Learned estimates of DFT results for materials that may not exist.

| Crystal | Symmetry | System | Functional | Remark | Result |
|---|---|---|---|---|---|
| Lu4SnSi2S | P-6m2 | - | ML-DFT-r2SCAN | - | plasma frequency 3.66 eV |
| ScSe–GaN(0001) interface | - | - | ML-r²SCAN with HSE06 band edges | this method failed a lab check | electron barrier 0.80 eV |
| TbSO₅H | P2₁/c | - | ML-DFT-r2SCAN | - | hole mass 5.8 m_e |
| YSi₂(101̄1) (P6/mmm)/LaP(100) (Fm3̄m) interface | - | - | ML-r²SCAN+rVV10 with HSE06 band edges | this method failed a lab check | electron barrier -0.43 eV |
| amorphous Cu51Zn49 oxide | - | - | ML-r²SCAN+rVV10 | a learned potential made the glass | Young's modulus 78 GPa |
| melilite-type CoBa₂Si₂O₇ | - | - | ML-r²SCAN+U | without LO-TO splitting | top optical phonon 993 cm⁻¹ |
| amorphous Zn50Ba28Zr11Hf11 oxide | - | - | ML-r²SCAN+rVV10 | a learned potential made the glass | Young's modulus 69 GPa |
| Co2Fe | C2/c | (20-1) surface | ML-DFT-r2SCAN | - | work function 4.57 eV |
| dimagnesium titanate(010) surface | P1 | from the bulk band edges | ML-DFT-r2SCAN | - | ionization potential 6.51 eV |
| BaSm₂O₄ (barium samarium oxide) | Cmcm | - | ML-DFT-r2SCAN | - | mean lattice thermal conductivity with one isotope of each element at 300 K by the Boltzmann equation in r2SCAN 5.4 W/(m K) |
| β-AlₓIn₁₋ₓGaO₃ (x = 0.5)/β-Al₀.₂₅In₀.₂₅Ga₁.₅O₃ heterostructure, (2̄01) orientation, at the in-plane lattice constant of β-Ga₂O₃ | - | - | an ML model of a dielectric-dependent hybrid + SOC | this method failed a lab check | electron barrier from the first layer into the second 0.01 eV |
| YAl₂Sn₁₄Pd₂₁ intermetallic | P4̄m2 | (101) face | ML-DFT-r2SCAN | - | work function 4.51 eV |
| ordered Ba₀.₂₅Ca₀.₇₅Au(112) surface | P4/mmm | - | ML-DFT-r2SCAN | - | surface energy 0.61 J/m² |
| Cd2SnGeP4 | I-4 | Cu on Cd's site, in the growth that favours it most | ML-r²SCAN with HSE06 band edges | further charges may be stable | formation energy with Fermi level in mid gap 0.54 eV |
| VLi₄I₆F | Cm | - | ML-r²SCAN+U | - | predicted band gap 0.92 eV |
| La₃AlSi₃RuN₆ | R3m | - | ML-DFT-r2SCAN | - | mean linear thermal expansion at 300 K 6.5 ppm/K |
| ZrGeTe6 | C2/m | neutral Ge vacancy, Ge-rich | ML-r²SCAN+rVV10 | - | defect formation energy 1.32 eV |
| Fm-3m Cu(110) on I41/amd HfSiO4(110) | - | - | ML-r²SCAN+rVV10 with HSE06 band edges | this method failed a lab check | electron barrier 2.30 eV |
| YPd2Ge2 | P4/nmm | - | ML-DFT-r2SCAN | - | predicted band gap 0.00 eV |
| Sc4SnCSe | Cmcm | - | ML-DFT-r2SCAN | - | energy of formation -1.04 eV per atom |
| a-(WO₃)₀.₃₅₆(GeO₂)₀.₃₅₆(ZnO)₀.₂₄₁(In₂O₃)₀.₀₄₇ | - | - | ML-r²SCAN with HSE06's shift | a learned potential made the glass; this method failed a lab check | predicted Tauc gap 4.27 eV |
| Be2B2O5 | Cmc21 | - | ML-DFT-r2SCAN | - | mean electron mass 0.67 electron masses |
| ZnScNiSi | F-43m | - | ML-DFT-r2SCAN | - | energy of formation -0.49 eV per atom |
| Sr₂SeBr₂ | R3̄m | - | ML-r²SCAN+rVV10 | - | predicted band gap 3.71 eV |